Output of a DFT surrogate for known or invented materials (not simulated directly):

1. MnCoSi4B4 (space group P4/mnc): ML-r²SCAN elastic constant C11 446 GPa
2. MgCd5As2Cl6 (space group P-3m1): ML-r2SCAN + spin-orbit coupling valence-band spin-splitting coefficient α 0.0000 eV Å
3. SrMn2CoO4 (space group P-62c, #190): ML-r2SCAN shifted to the HSE06 gap ideal solar cell efficiency for a 0.5 μm thick absorber with direct absorption only 10.7 %
4. K4Mn2NiO7 (space group Cc, #9), hydrogen in an interstitial position (H_i): ML-r2SCAN with HSE06 band edges (remark: further charges may be stable) E_CBM - E(+/0) 1.43 eV
5. HgOCl (space group Cm, #8): ML-r2SCAN+rVV10 shifted to the HSE06 gap predicted offset of the absorption onset above the band gap 0.302 eV
6. Hf4ScC2 (space group P63/mmc, #194): ML-r²SCAN electronic density of states at the Fermi level N(EF) 0.573 per eV per atom
7. Ir3Zn5 (space group P4/nmm, #129): ML-r²SCAN magnetization M 0.000 μ_B/atom
8. RbGa3Ge (space group I4mm, #107): ML-r²SCAN interband imaginary permittivity ε″ at 0.75 eV 21.8